Machine-learning estimates, not calculations

According to estimated HSE06, a Ni_i interstitial beside a Sr atom occupying a Hf site in monoclinic HfO2 (P21/c) (remark: shallow levels aren't counted) has a (+1/0) level measured from the valence band maximum of 1.46 eV.

At the ML-HSE06 level, a complex of Bi at a C site and N in place of one C atom in diamond (C) (remark: shallow levels aren't counted) shows a ε(-1/-2) above the valence band maximum of 4.97 eV.

According to ML-estimated hybrid DFT (HSE06), P on O's site next to interstitial vanadium (V, which isn't a vacancy) in monoclinic ZrO2 (P21/c) (remark: shallow levels aren't counted) has a (+/0) charge transition level above the VBM of 3.43 eV.

At the surrogate HSE06 level, the F_N-Na_B complex in h-BN (P63/mmc) (remark: shallow levels aren't counted) shows a transition level above valence band (-1/-2) of 4.93 eV.